Surrogate-model predictions for real and hypothetical materials (not calculations)

| compound | space group | functional | result |
|---|---|---|---|
| Al$_3$Sc(111) coating on Al-ended Nb$_2$AlC(0001) | - | ML-r²SCAN+rVV10 | equilibrium interface separation d$_{eq}$ 2.40 angstrom |
| zirconium oxide phosphate (Zr$_2$O(PO$_4$)$_2$) | C2/m | ML-r2SCAN | maximum longitudinal phonon frequency at the Gamma point 1256 1/cm |
| SrCo$_2$PN | P4/mmm | ML-r2SCAN | CIELAB lightness 72.9 |
| Sr$_3$Mg$_3$BeAl$_{14}$O$_{28}$ | P6$_3$mc | ML-r2SCAN | pressure derivative of the band gap 41 meV/GPa |